## C₃₂H₁₆I₂N₈Ge (space group P-1)
ML-r2SCAN+rVV10 shifted to the HSE06 gap results
onset of direct absorption at 10 per μm: 1.75 eV